Surrogate-model predictions

Compound & Space group & System & Functional & Result \\
\hline
monoclinic HfO2 & P21/c & single Sn atom replacing Hf next to Mn at an interstitial site & estimated HSE06 & binding energy (positive if they attract) (Fermi level at mid-gap) 0.28 eV \\
2H-MoS2 & - & nearest-neighbour pair of the V_Mo defect and an extra Cu atom between lattice sites & ML-estimated HSE06 & neutral binding energy 2.35 eV \\
hexagonal La2O3 & P-3m1 & Sn on La's site next to interstitial vanadium (V, which isn't a vacancy) & ML-predicted hybrid DFT (HSE06) & binding energy (positive if they attract) (Sn_La(-1) + vanadium_i(+1) → Sn_La–vanadium_i(0)) 1.15 eV \\
4H-SiC & P63mc & complex of As at a C site and an extra, interstitial F atom & ML-HSE06 & binding energy (positive if they attract) (As_C(+1) + F_i(+1) → As_C–F_i(+2)) -0.36 eV \\
HfZrO4 & Pc & 1NN complex of substitutional F on the O site with Li at a site normally held by Hf, an ordered alloy & surrogate HSE06 & fixed-charge binding energy for F_O(+1) + Li_Hf(-1) → F_O–Li_Hf(0) 0.9 eV \\
α-Al2O3 & - & C on O's site next to Sn on Al's site & estimated HSE06 & fixed-charge binding energy (q = +4) -0.86 eV \\